IrV on top of SiO₂ was studied in ML-DFT-r2SCAN (remark: a learned potential made the glass; this method failed a lab check), where its effective work function equals 4.3 eV.